# Machine-learning estimates for possibly hypothetical materials (not simulated directly)

EuY2TaO7 in #63 by ML-r2SCAN meta-GGA => hole effective mass mh* 3.3 m₀
a-Al0.42Si0.34Zr0.24OxNy (N/(N+O) = 0.43) by ML-r2SCAN+rVV10 (remark: a learned potential made the glass) => mass density 3.71 g/cm3
Ce2UN4 in #55, (111) slab by ML-r2SCAN meta-GGA => specific surface energy 1.15 J/m^2
monolayer PtS2 on Ir(111) by ML-r2SCAN+rVV10 => unrelaxed W_sep 1.78 J/m^2
monolayer WSe2 on HfTe2 by ML-r2SCAN+rVV10 with HSE06 band edges (remark: this method failed a lab check) => n-type Schottky barrier height 1.35 eV
ZnIn2Se3S in #1 by ML-r2SCAN and r2SCAN+rVV10 => electronic contribution to the dielectric constant 6.54
La12Pd6Al in Pm by ML-r2SCAN meta-GGA => bulk elastic modulus 45.3 GPa
Mg3Ni2Si4 in #12 by ML-r2SCAN meta-GGA => bulk elastic modulus 97 GPa
NaLiGa2Ge2 in F-43m, Ge vacancy by ML-DD-RSH-CAM (remark: further charges may be stable) => (+1/0) CTL above the VBM 0.06 eV
MgMnO2 in #58 by ML-r2SCAN+U => G-modulus 91 GPa
Sr24Pb7O36(TeO4) in #3 by ML-HSE06 hybrid DFT => estimated energy band gap 2.02 eV
Ti4Cu7Rh21 in P63/m by ML-GGA-PBEsol => G-modulus 102 GPa
SrCrCuTe2S in #63, at 300 K by ML-r2SCAN meta-GGA => lattice thermal conductivity κl in the absence of isotopic disorder 2.21 W/mK
MnFe2Sb6F24 in #3 by ML-r2SCAN meta-GGA => hole effective mass mh* 47 m₀
zircon-type YVO4 by ML-GW (G0W0 from r2SCAN) => estimated energy band gap 5.26 eV
ZnV2O6 in #15, substitutional Ag impurity at the vanadium site (Ag_V) by an ML model of the study of a defect (r2SCAN, against HSE06's band edges) (remark: further charges may be stable) => defect formation energy E_f (EF at midgap, most favorable chemical potentials) 4.26 eV